Approximate values from a learned model for materials that may not exist

With ML-r²SCAN, we obtain for non-crystalline Se79Sb12Te9 (remark: a learned potential made the glass) a static relative permittivity of 15.7. Calculations on non-crystalline SiO2-doped GeO2 (20 mol% SiO2) with ML-r²SCAN (remark: a learned potential made the glass) yield a static relative permittivity of 5.19.